Estimated by a model fitted to DFT

{"formula": "diamond (carbon)", "case": "substitutional Zn atom adjacent to a substitutional Ga atom", "xc": "estimated DFT-HSE06", "remark": "shallow levels aren't counted", "trap level Et − Ev (-1/-2) [eV]": 5.04}